A fitted model's guesses for possibly hypothetical materials:

an ML model of a dielectric-dependent hybrid with spin–orbit coupling run on AgTaO3/NaNb0.75Sb0.25O3 on Ba0.5Pb0.5TiO3(001) (remark: this method failed a lab check) finished: valence band offset of AgTaO3 with respect to NaNb0.75Sb0.25O3 = 0.64 eV
an ML model of a dielectric-dependent hybrid with spin–orbit coupling run on LaScO3/Sr0.5Ba0.5TiO3 heterostructure on a (001) NdScO3 substrate (remark: this method failed a lab check) finished: valence band offset of LaScO3 with respect to Ba0.5Sr0.5TiO3 = -0.38 eV
an ML model of a dielectric-dependent hybrid with spin–orbit coupling run on Ba0.5Sr0.5Hf0.5Sn0.5O3/SrZrO3 on LaInO3(001) (remark: this method failed a lab check) finished: valence band offset of Ba0.5Sr0.5Hf0.5Sn0.5O3 with respect to SrZrO3 = -0.09 eV
an ML model of a dielectric-dependent hybrid with spin–orbit coupling run on β-AlGaO3/β-In0.5Al0.5GaO3 heterostructure on a (−201) β-Al1.25In0.5Ga0.25O3 substrate (remark: this method failed a lab check) finished: valence band offset of β-AlGaO3 with respect to β-Al0.5In0.5GaO3 = -0.53 eV
an ML model of a dielectric-dependent hybrid with spin–orbit coupling run on β-In0.25Al0.75GaO3/β-Ga0.75Al1.25O3 heterostructure on a (001) β-Al0.5Ga1.5O3 substrate (remark: this method failed a lab check) finished: valence band offset of β-Al0.75In0.25GaO3 with respect to β-Al1.25Ga0.75O3 = 0.20 eV
an ML model of a dielectric-dependent hybrid with spin–orbit coupling run on Ag0.5K0.5NbO3/KNbO3 heterostructure on a (001) LaLu0.75Y0.25O3 substrate (remark: this method failed a lab check) finished: valence band offset of K0.5Ag0.5NbO3 with respect to KNbO3 = 0.14 eV
an ML model of a dielectric-dependent hybrid with spin–orbit coupling run on β-Ga1.5In0.5O3/β-Ga1.75In0.25O3 heterostructure on a (010) β-In0.25Al1.75O3 substrate (remark: this method failed a lab check) finished: valence band offset of β-In0.5Ga1.5O3 with respect to β-In0.25Ga1.75O3 = 0.10 eV
an ML model of a dielectric-dependent hybrid with spin–orbit coupling run on K0.5Ag0.5NbO3/Ba0.5Sr0.5TiO3 on BaZr0.5Sn0.5O3(001) (remark: this method failed a lab check) finished: valence band offset of K0.5Ag0.5NbO3 with respect to Ba0.5Sr0.5TiO3 = 0.05 eV
an ML model of a dielectric-dependent hybrid with spin–orbit coupling run on AgNbO3/BaHf0.75Ge0.25O3 on NaNbO3(001) (remark: this method failed a lab check) finished: valence band offset of AgNbO3 with respect to BaHf0.75Ge0.25O3 = 1.11 eV
an ML model of a dielectric-dependent hybrid with spin–orbit coupling run on β-Al1.25In0.25Ga0.5O3/β-AlGa0.5In0.5O3 heterostructure on a (010) β-In0.25Ga1.75O3 substrate (remark: this method failed a lab check) finished: valence band offset of β-Al1.25In0.25Ga0.5O3 with respect to β-AlIn0.5Ga0.5O3 = -0.06 eV
an ML model of a dielectric-dependent hybrid with spin–orbit coupling run on Y0.5La0.5InO3/Sr0.5Ba0.5HfO3 heterostructure on a (001) Ba0.5Pb0.5ZrO3 substrate (remark: this method failed a lab check) finished: valence band offset of La0.5Y0.5InO3 with respect to Ba0.5Sr0.5HfO3 = 0.49 eV
an ML model of a dielectric-dependent hybrid with spin–orbit coupling run on Bi0.5La0.5InO3/YScO3 heterostructure on a (001) SrTiO3 substrate (remark: this method failed a lab check) finished: valence band offset of La0.5Bi0.5InO3 with respect to YScO3 = 0.82 eV